Surrogate-model predictions

With ML-predicted r2SCAN+rVV10, we obtain for P-421c Pd4S(110) on Cmc21 Zn2PN3(100) (remark: this method failed a lab check: work of separation) a separation work of 1.93 J/m2. Calculations on Nb5Se4(100) (I4/m) covered by CoAl(111) (Pm-3m) with ML-predicted r2SCAN+rVV10 yield a separation work of 2.28 J/m2. With ML-predicted r2SCAN+rVV10, we obtain for Fm-3m YN(100) on P63mc AlN(10-10) a separation work of 1.71 J/m2. Calculations on GaAs(110) (F-43m) covered by BaAg2(011) (Imma) with ML-predicted r2SCAN+rVV10 (remark: this method failed a lab check: work of separation) yield a separation work of 1.06 J/m2. Calculations on FeP2(010) (Pnnm) covered by NiBr2(0001) (R-3m) with ML-predicted r2SCAN+rVV10 yield a separation work of 0.26 J/m2. With ML-predicted r2SCAN+rVV10, we obtain for Fm-3m Au(110) on I4/mmm NbGa3(101) a separation work of 2.73 J/m2. With ML-predicted r2SCAN+rVV10, we obtain for P63/mcm Zr5Al3C(10-10) on I41/amd ScVO4(101) (remark: this method failed a lab check: work of separation) a separation work of 1.86 J/m2. With ML-predicted r2SCAN+rVV10, we obtain for TbMg(100) (Pm-3m) covered by VTc(100) (Pm-3m) a separation work of 3.48 J/m2. Calculations on Ga2Se3(010) (Cc) covered by GaN(110) (F-43m) with ML-predicted r2SCAN+rVV10 yield a separation work of 0.86 J/m2. Calculations on BN(110) (F-43m) covered by LuMg(110) (Pm-3m) with ML-predicted r2SCAN+rVV10 (remark: this method failed a lab check: work of separation) yield a separation work of 1.91 J/m2. Calculations on PtAl(111) (P2_13) covered by Ir(111) (Fm-3m) with ML-predicted r2SCAN+rVV10 yield a separation work of 3.99 J/m2. Calculations on InS(101) (Pnnm) covered by GaSb(110) (F-43m) with ML-predicted r2SCAN+rVV10 yield a separation work of 0.42 J/m2.